Properties predicted by machine learning

Crystal  Symmetry  Theory  Electron effective mass [electron masses]
CaSc4MnSiS10  Pmn21  ML-DFT-r2SCAN  2.32